Crystal; Symmetry; Method; Remark; Top optical phonon [cm⁻¹]
OsRbI6; R-3; ML-r²SCAN; without LO-TO splitting; 178